Machine-learning estimates, not calculations

We ran surrogate HSE06 on La on Al's site next to Nb on Al's site in alpha-Al2O3 (R-3c) (remark: shallow levels aren't counted) and found that its (3+/2+) charge transition level above the VBM is 0.14 eV.
When a pair made of Zn-site C and Zn-site K in zinc selenide (ZnSe) is calculated with ML-HSE06 (remark: shallow levels aren't counted), the (+/-) charge transition level above the VBM is 1.62 eV.
We ran ML-HSE06 on Fe on B's site next to Si on B's site in cubic BAs (F-43m) (remark: shallow levels aren't counted) and found that its (2+/0) charge transition level above the VBM is 0.3 eV.
We ran ML-HSE06 on Nb on Hf's site next to W on Hf's site in monoclinic HfO2 (P21/c) (remark: shallow levels aren't counted) and found that its (2+/+) charge transition level above the VBM is 3.3 eV.
When a pair made of Si-site Ca and H at an interstitial site in α-quartz SiO$_2$ is calculated with surrogate HSE06 (remark: shallow levels aren't counted), the acceptor ionization energy (0/-) is 2.12 eV.
We ran ML-estimated HSE06 on a pair made of F at an interstitial site and O at an interstitial site in zinc-blende SiGe (F$\bar{4}$3m) (chemically ordered alloy) (remark: shallow levels aren't counted) and found that its (+/-) charge transition level above the VBM is 0.39 eV.
When C on O's site next to interstitial Li in cubic Sc2O3 (Ia-3) is calculated with ML-predicted HSE06 (remark: shallow levels aren't counted), the (+/0) charge transition level above the VBM is 2.98 eV.
We ran surrogate HSE06 on O on Ge's site next to Sn on Ge's site in diamond-cubic Ge (Fd-3m) (remark: shallow levels aren't counted) and found that its (+/0) charge transition level above the VBM is 0.28 eV.
When a pair made of Zr-site As and Zr-site W in monoclinic ZrO$_2$ is calculated with ML-estimated HSE06 (remark: shallow levels aren't counted), the (-/3-) charge transition level above the VBM is 4.5 eV.
When a pair made of Sn-site Na and O-site S in tetragonal SnO is calculated with ML-predicted HSE06 (remark: shallow levels aren't counted), the (+/0) charge transition level above the VBM is 0.31 eV.
We ran ML-predicted HSE06 on Se on O's site next to Y on In's site in bixbyite In2O3 (Ia-3) (remark: shallow levels aren't counted) and found that its (2+/0) charge transition level above the VBM is 1.43 eV.
We ran surrogate HSE06 on a pair made of Si-site Na and a missing Hf atom in zircon-type HfSiO$_4$ (remark: shallow levels aren't counted) and found that its (-/3-) charge transition level above the VBM is 2.23 eV.